Compound & Space group & Method & Static dielectric constant ε$_{0}$ \\
\hline
CoMnF$_{5}$ & C2/c & ML-r2SCAN and HSE06 & 9 \\